Learned estimates of DFT results (not simulated directly)

With ML-DFT (r2SCAN), we obtain for Nd4Mg7Ge6 (C2/m) a density of states at the Fermi level of 0.370 per eV per atom.